A fitted model's guesses for known or invented materials

orthorhombic ClNbSe (Pnnm) / ML-HSE06+D3 / estimated band gap 1.17 eV
rhombohedral As4Ga2HgIn2Se (R3m) / ML-HSE06 hybrid DFT / estimated band gap 0.46 eV
triclinic Cu2KLaN2S6 (P1) / ML-HSE06 hybrid DFT / estimated band gap 2.25 eV
tetragonal MgO8SrW2 (P-4n2) / ML-PBE0 / estimated band gap 6.87 eV
orthorhombic FeO3Rh (Pnma) / ML-HSE06 hybrid DFT / estimated band gap 2.23 eV
triclinic Ag3Br9Cl3Cs4Tl2 (P-1) / ML-HSE06 hybrid DFT / estimated band gap 0.00 eV
trigonal As3Hf5P3Sr (P3m1) / ML-HSE06 hybrid DFT / estimated band gap 0.00 eV
orthorhombic Bi2Sn (Pnma) / ML-HSE06 hybrid DFT / estimated band gap 0.00 eV